Estimated by a model fitted to DFT

crystal	method	remark	work of separation per unit area [J/m²]
monoclinic Ba2Bi2O5 (100) with a cubic CaTe (100) overlayer	surrogate r2SCAN+rVV10	-	0.6
pyrite-type PdSb2 (110) with a bcc Nb (110) overlayer	surrogate r2SCAN+rVV10	-	3.2
hexagonal Pt2B (10-10) with a cubic Mo3Si (111) overlayer	surrogate r2SCAN+rVV10	-	4.5
cubic PbTiO3 (100) with an orthorhombic V3B4 (001) overlayer	surrogate r2SCAN+rVV10	this method failed a lab check: work of separation	3.1
rhombohedral BaGeF6 (01-12) with a bcc Li (100) overlayer	surrogate r2SCAN+rVV10	this method failed a lab check: work of separation	1.1
B20 PdGa (100) with a monoclinic Nb2Se (001) overlayer	surrogate r2SCAN+rVV10	-	1.4
body-centered tetragonal In (110) with a rhombohedral PtTe (0001) overlayer	surrogate r2SCAN+rVV10	-	0.7
ε-GaSe (0001) with a tetragonal TiAl (101) overlayer	surrogate r2SCAN+rVV10	this method failed a lab check: work of separation	0.7
bcc Nb (111) with a tetragonal CoSn2 (101) overlayer	surrogate r2SCAN+rVV10	-	3.2
P4/mmm TiAlN2(001) [rock salt (100)] on I4/mmm Y2BiO2(001)	surrogate r2SCAN+rVV10	-	1.7
orthorhombic InGaN2 (100) [wurtzite (11-20)] with an orthorhombic YGe (111) overlayer	surrogate r2SCAN+rVV10	this method failed a lab check: work of separation	2.2
monoclinic InGa3N4 (010) [wurtzite (11-20)] with a cubic LiBr (100) overlayer	surrogate r2SCAN+rVV10	-	1.2